Calculated results with some random noise added

{"compound": "monoclinic HfO2", "system": "Mg_Hf-Cu_i complex", "method": "approximate HSE06", "binding energy in the neutral charge state [eV]": 6.67}